Calculated results with some random noise added

Within approximate HSE06, a nearest-neighbor pair of Ti at a Si site and Ga at a Si site in 4H-SiC (P63mc) is found to have a fixed-charge binding energy for Ga_Si(0) + Ti_Si(0) → Ga_Si–Ti_Si(0) of -0.34 eV.
The F_O-V_Al pair in θ-Al2O3 was studied in approximate HSE06, where its binding energy of the neutral pair equals 6.69 eV.
Na on Cd's site next to a vacancy of Cd in zinc-blende CdTe was studied in approximate HSE06, where its fixed-charge binding energy (q = -3) equals -0.6 eV.
Within approximate HSE06, a nearest-neighbor pair of Na at a Zn site and Na replacing a Zn atom in wurtzite ZnO (P63mc) (remark: a level of Na_Zn may be missing) is found to have a complex binding energy, Na_Zn(-1) + Na_Zn(-1) → Na_Zn–Na_Zn(-2) of -1 eV.
The nearest-neighbour pair of substitutional Mg on the Ga site and N substituting for O in β-Ga2O3 was studied in approximate HSE06, where its binding energy (positive if they attract) (Mg_Ga(-1) + N_O(-1) → Mg_Ga–N_O(-2)) equals -1.27 eV.
Within approximate HSE06, N on O's site next to a vacancy of O in cubic Sc2O3 (Ia-3) is found to have an energy released by the reaction N_O(-1) + v_O(0) → N_O–v_O(-1) of 0.33 eV.
Within approximate HSE06, an O_F substitution paired with O in place of one F atom in CaF2 (Fm-3m) (remark: the host may rearrange around O_F(+1)) is found to have a fixed-charge binding energy for O_F(+1) + O_F(+1) → O_F–O_F(+2) of 4.06 eV.
Zr occupying one Si site in the first coordination shell of N substituting for O in alpha-quartz SiO2 (P3221) was studied in approximate HSE06, where its complex binding energy for total charge +2 equals 1.64 eV.
Within approximate HSE06, a complex of Mo substituting for In and Zr substituting for In in bixbyite In2O3 is found to have a binding energy associated with Mo_In(+1) + Zr_In(+1) → Mo_In–Zr_In(+2) of -0.26 eV.
Within approximate HSE06, boron at an aluminum site paired with hafnium replacing an aluminum atom in wurtzite AlN is found to have a binding energy with the Fermi level at the valence band's top of -0.31 eV.
Within approximate HSE06, Mg on In's site next to O on P's site in zinc-blende InP (F-43m) is found to have a binding energy with pair and constituents neutral of 1.94 eV.
Within approximate HSE06, the 1NN complex of B occupying one Ga site with the Sc_Ga substitutional defect in wurtzite GaN is found to have a fixed-charge binding energy (q = +1) of 0.18 eV.
Within approximate HSE06, the F_O-Hf_Al pair in rhombohedral LaAlO3 is found to have a E_B (neutral) of -0.78 eV.
Within approximate HSE06, a single C atom replacing B in the first coordination shell of a single Mg atom replacing B in cubic BN is found to have a binding energy for all-neutral constituents of 5.88 eV.
B on Ga's site next to Si on As's site in zinc-blende GaAs was studied in approximate HSE06 (remark: B_Ga–Si_As(-1) can rearrange into a lower defect), where its energy lowering upon pairing, B_Ga(0) + Si_As(-1) → B_Ga–Si_As(-1) equals -0.16 eV.
Aluminum substituting for zirconium next to scandium in place of one zirconium atom in monoclinic ZrO2 was studied in approximate HSE06 (remark: the host may rearrange around Al_Zr–Sc_Zr(0); the host may rearrange around Al_Zr(+1); the host may rearrange around Sc_Zr(+1)), where its Fermi-level-dependent binding energy at the host's own trapped hole's level equals 1.03 eV.
A nearest-neighbor pair of a Fe atom at an interstitial site and Ge on the Si site in silicon was studied in approximate HSE06, where its binding energy of the complex formed via Ge_Si(0) + Fe_i(0) → Ge_Si–Fe_i(0) equals -0.52 eV.
C at a site normally held by O paired with one F atom in place of a host O atom at nearest-neighbour distance in polar orthorhombic HfO2 was studied in approximate HSE06 (remark: the host may rearrange around C_O–F_O(+7); C_O–F_O(+7) may not be converged; the host may rearrange around C_O(+6); C_O(+6) may not be converged), where its binding energy (positive if they attract) (C_O(+6) + F_O(+1) → C_O–F_O(+7)) equals -1.84 eV.
A single Si atom replacing Ge directly beside one Y atom in place of a host Ge atom in alpha-quartz GeO2 (P3121) was studied in approximate HSE06 (remark: Si_Ge–Y_Ge can rearrange into a lower defect; Y_Ge can rearrange into a lower defect), where its binding energy (positive if they attract) (Si_Ge(0) + Y_Ge(-1) → Si_Ge–Y_Ge(-1)) equals 0.29 eV.
The Hf vacancy next to the F-on-O substitution in hafnon, HfSiO4 was studied in approximate HSE06 (remark: the host may rearrange around F_O–v_Hf(+1)), where its binding energy (positive if they attract) (F_O(+1) + v_Hf(0) → F_O–v_Hf(+1)) equals 1.26 eV.
Within approximate HSE06, the Al_Si-Ti_Si complex in β-Si3N4 is found to have a neutral-state association energy of -0.01 eV.
Within approximate HSE06, the 1NN complex of the N-on-O substitution with N on the O sublattice in InGaZnO4 (P2/m) (an ordered alloy) (remark: N_O–N_O(+3) may not be converged; the host may rearrange around N_O(+3); N_O(+3) may not be converged) is found to have an association energy for N_O(0) + N_O(+3) → N_O–N_O(+3) of 3.11 eV.
Within approximate HSE06, a H atom at an interstitial site beside a H atom at an interstitial site in 2H-WS2 (P63/mmc) is found to have a neutral binding energy of 2.42 eV.
Ca on Y's site next to Si on Y's site in C-type Y2O3 was studied in approximate HSE06, where its binding energy, neutral complex from neutral partners equals 4.4 eV.
La on the Hf site paired with Sr in place of one Hf atom in HfZrO4 (Pc) (an ordered alloy) was studied in approximate HSE06 (remark: the host may rearrange around La_Hf–Sr_Hf(+2); the host may rearrange around La_Hf(+1); the host may rearrange around Sr_Hf(+1)), where its association energy for La_Hf(+1) + Sr_Hf(+1) → La_Hf–Sr_Hf(+2) equals 0.04 eV.
F on O's site next to Ge on La's site in hexagonal La2O3 (P-3m1) was studied in approximate HSE06, where its complex binding energy, F_O(+1) + Ge_La(+1) → F_O–Ge_La(+2) equals 0.19 eV.
B on Ge's site next to N on Ge's site in germanium was studied in approximate HSE06, where its neutral complex dissociation energy equals 0.77 eV.
C occupying one N site as a nearest neighbour of a single C atom replacing N in sinoite (Si2N2O) was studied in approximate HSE06, where its binding energy of the complex formed via C_N(-1) + C_N(-1) → C_N–C_N(-2) equals -0.57 eV.
Si on As's site next to a vacancy of As in zinc-blende BAs was studied in approximate HSE06 (remark: Si_As–v_As(-1) can rearrange into a lower defect; v_As(0) can rearrange into a lower defect), where its binding energy of the complex formed via Si_As(-1) + v_As(0) → Si_As–v_As(-1) equals -0.16 eV.
Within approximate HSE06, the 1NN complex of H at an interstitial site with H at an interstitial site in sphalerite ZnSe is found to have an energy lowering upon pairing, H_i(+1) + H_i(+1) → H_i–H_i(+2) of 0.03 eV.
Within approximate HSE06, a nearest-neighbor pair of phosphorus on the germanium site and carbon at a silicon site in SiGe, ordered as zinc blende (the real alloy is random) (remark: C_Si–P_Ge(0) can rearrange into a lower defect; C_Si(0) can rearrange into a lower defect) is found to have a binding energy in the neutral charge state of -0.4 eV.
The Zn_Ga-V_Ga pair in GaSb-I was studied in approximate HSE06, where its binding energy of the -3 complex equals -0.32 eV.